Machine-learning estimates, not calculations

formula	method	remark	interfacial work of separation [J/m2]
Al(001) coating on AlF3(01−12)	ML-r2SCAN+rVV10	this method failed a lab check: a work of adhesion's change between two substrates	0.36
ScN(100) with a TiSi2(010) [Cmcm] overlayer	ML-r2SCAN+rVV10	this method failed a lab check: work of separation	1.84
C2/c MgGeO3(11-1) on Cmce FeSi2(110)	ML-r2SCAN+rVV10	-	1.48
Fm-3m Cu(100) on Fm-3m LiCl(100)	ML-r2SCAN+rVV10	this method failed a lab check: work of separation	0.43
K2S(110) with a PtIn2(110) overlayer	ML-r2SCAN+rVV10	this method failed a lab check: work of separation	0.7
Pnma BaH2(001) on Pnma SrY2O4(100)	ML-r2SCAN+rVV10	-	0.81
Pd2B(010) with a Pt6Si5(001) overlayer	ML-r2SCAN+rVV10	-	2.83
rhombohedral BaTiO3(11-20) with a Pt2Si(100) overlayer	ML-r2SCAN+rVV10	this method failed a lab check: work of separation	1.35
Mg(0001) coating on CeO2(110)	ML-r2SCAN+rVV10	this method failed a lab check: a work of adhesion's change between two substrates	1.85
P4/mmm NbIr(101) on P63/mmc Dy(10-11)	ML-r2SCAN+rVV10	-	3.34
PtSn2(111) with a MnSb(10-10) overlayer	ML-r2SCAN+rVV10	-	1.11
Pd4Se(100) with a Cu(100) overlayer	ML-r2SCAN+rVV10	-	3.59
RbGeI3(110) with a Ni3C(10-14) overlayer	ML-r2SCAN+rVV10	this method failed a lab check: work of separation	1.71
P63/m Nb3Se4(11-20) on I41md TaAs(001)	ML-r2SCAN+rVV10	-	2.06
TaON(100) with a LaZn(110) overlayer	ML-r2SCAN+rVV10	this method failed a lab check: work of separation	1.83
SrPd5(10-10) with a NbIr(101) overlayer	ML-r2SCAN+rVV10	-	4.04
MoSi2(001) with a ZrPtGe(001) overlayer	ML-r2SCAN+rVV10	-	3.27
Cmcm HfTe5(010) on Pnma LaAsTe(101)	ML-r2SCAN+rVV10	this method failed a lab check: work of separation	0.47
Fe2O3(0001) with an Y5Si3(0001) overlayer	ML-r2SCAN+rVV10	this method failed a lab check: work of separation	3.46
TaN(10-10) [P-6m2] with a Nb3B2(100) overlayer	ML-r2SCAN+rVV10	-	3.26
P63/mmc WS2(0001) on Pmmm KAuO2(001)	ML-r2SCAN+rVV10	-	0.18
Ta5Ge3(101) with an Al(111) overlayer	ML-r2SCAN+rVV10	-	2.82
RbCaF3(100) with a NbRu(110) overlayer	ML-r2SCAN+rVV10	this method failed a lab check: work of separation	1.18
Au(100) with a HgIn(10-14) overlayer	ML-r2SCAN+rVV10	-	1.98